To the reader: each result here is what a machine-learned model estimates the named functional would give, not a calculation or measurement. Some random noise has been added.

Modelling an overlayer of platinum(111) on B-terminated rhenium diboride (0001) (rhenium diboride type) with 5.9 S atoms per square nanometre at the buried interface (remark: not checked against measurements) with surrogate r²SCAN, one finds that the interfacial work of separation is about 0.2 J/m^2.
The entry for a substitutional Te atom at the junction of VIr (relaxed from COD 2310206) and silicon(001) (remark: an idealized interface) records the surrogate r²SCAN segregation energy as -0.8 eV.
Our surrogate HSE estimate of the complex binding energy (neutral pair from neutral constituents, positive means attraction) for Pd on Ge's site next to Sr on Ge's site in zinc-blende SiGe (F-43m, an ordered alloy) is 0.96 eV.
This section concerns titanium dioxide (110) (rutile structure) coated with antimony(0001), with an amount of O equivalent to 1.33 ML at the boundary (remark: not checked against measurements), whose relaxed work of separation (impurity left on the energetically preferred surface) in surrogate r²SCAN is 0.35 J/m^2.
